Q: What does ML-HSE06 with spin–orbit coupling give for the In0.5625Al0.375Ga0.0625As–In0.875Al0.125As0.25P0.75 heterointerface, (001) orientation, at the in-plane lattice constant of ZnTe (remark: this method failed a lab check)?
A: The hole barrier from the first layer into the second is 0.14 eV.

Q: What does ML-r2SCAN+rVV10 give for the (100) surface of KTa2F12 (space group P-1) (from the bulk band edges)?
A: The ionization energy is 10.14 eV.

Q: What does ML-r²SCAN give for LaYCu2O4 (space group I4/mmm)?
A: The bulk modulus is 122 GPa.

Task: estimate the ML-r²SCAN result for Ge2Ba (space group I4_1/amd).
Answer: energy of formation -0.56 eV/atom

Q: What does ML-HSE06 give for IrFe2ScO6 (space group R3)?
A: The estimated band gap is 2.11 eV.

Q: What does ML-r2SCAN, with HSE06's ε∞ give for Sr2La6CoSb4O22 (space group P2/c)?
A: The static permittivity is 21.0.

Task: estimate the ML-r²SCAN result for non-crystalline Si0.75P0.16Ca0.09O1.99 (remark: a learned potential made the glass).
Answer: static dielectric constant 4.62

Q: What does ML-r²SCAN give for amorphous As52Ge11Se37 (remark: a learned potential made the glass)?
A: The static dielectric constant is 11.9.

Task: estimate the ML-r²SCAN result for Ba2IrO3N (space group Immm).
Answer: shear modulus 63 GPa

Task: estimate the ML-r2SCAN+rVV10 result for a ZrN(100) contact to ML InSe.
Answer: unrelaxed work of separation 1.70 J/m²

Task: estimate the ML-r²SCAN result for HfSiO4 covered by crystalline Al3Sr (remark: a learned potential made the glass).
Answer: unrelaxed work of separation 1.78 J/m²

Task: estimate the ML-r²SCAN result for the (210) surface of ordered CuBTe0.5S1.5 (space group C2).
Answer: surface energy 0.32 J/m2

Task: estimate the ML-r2SCAN with HSE06's shift result for amorphous Ti19Se81 (remark: a learned potential made the glass; this method failed a lab check).
Answer: estimated Tauc gap 1.44 eV

Task: estimate the ML-r²SCAN result for Ca2AuP (space group C2/c).
Answer: mean lattice thermal conductivity with one isotope of each element at 300 K by the Boltzmann equation in r2SCAN 1.82 W/(m K)

Q: What does ML-r2SCAN+U give for Ag2NaMnF6 (space group C2/m)?
A: The energy of formation is -2.24 eV/atom.

Task: estimate the ML-HSE06 result for RuSrSi2 (space group Pnma).
Answer: estimated band gap 0.00 eV

Task: estimate the ML-r2SCAN with hybrid band edges result for Ti0.6Er0.4O1.8/GaN (remark: a learned potential made the glass; this method failed a lab check; 4f levels left out).
Answer: electron barrier 0.92 eV

Q: What does ML-r2SCAN+rVV10 give for Hg3Tl6OS2 (space group F222)?
A: The energy of formation is -0.30 eV/atom.

Q: What does ML-r²SCAN give for the (010) surface of Ca2SrIn2O6 (space group C2/c)?
A: The ionization energy is 4.77 eV.

Q: What does ML-r²SCAN give for non-crystalline Zn0.48W0.35Si0.17O1.87 (remark: a learned potential made the glass)?
A: The static dielectric constant is 9.7.

Q: What does ML-r²SCAN give for Ni/Ce site exchange in CeNi4Zn (space group P-6m2) (charge: 0)?
A: The energy to exchange two nearby atoms is 3.59 eV.

Task: estimate the ML-HSE06 result for LiAm(CO3)2 (space group C2/c).
Answer: electronic permittivity 2.99

Q: What does ML-r2SCAN, quasi-harmonic to first order give for ScRuC2 (space group P4/nmm)?
A: The mean linear thermal expansion at 300 K by r2SCAN is 7.2 10⁻⁶/K.

Q: What does ML-r2SCAN with HSE06's shift give for amorphous B18.6Ga14.4Ge5.8O61.2 (remark: a learned potential made the glass; this method failed a lab check)?
A: The estimated Tauc gap is 4.91 eV.

Task: estimate the ML-r²SCAN result for Cu2Ag7 (space group I4/mmm).
Answer: estimated band gap 0.00 eV

Q: What does ML-r2SCAN+rVV10 with HSE06 band edges give for Sr3Sn2O7(100) covered by Zr3AlN(001) (remark: this method failed a lab check)?
A: The electron barrier is -0.25 eV.

Q: What does ML-DD-RSH-CAM give for a vacancy on the antimony sublattice (VSb) in GaSb (space group F-43m) (remark: further charges may be stable)?
A: The transition level above valence band (0/-1) is 0.46 eV.

Task: estimate the ML-r²SCAN result for a neutral vacancy on the calcium sublattice (VCa) in CaMg3(GeO3)4 (space group R32) (Ca-rich growth conditions).
Answer: defect formation energy 10.94 eV

Q: What does ML-r2SCAN+rVV10 give for MoCoGa (space group F-43m)?
A: The bulk modulus is 212 GPa.

Task: estimate the ML-r²SCAN result for ZrO2 covered by Ti3Re (remark: a learned potential made the glass; this method failed a lab check).
Answer: effective work function 3.74 eV

Task: estimate the ML-r²SCAN result for Hf4Co2In3Ge2 (space group P-1).
Answer: bulk modulus 114 GPa

Q: What does ML-r²SCAN give for V2Rh3Pt3 (space group Pmmm)?
A: The bulk modulus is 267 GPa.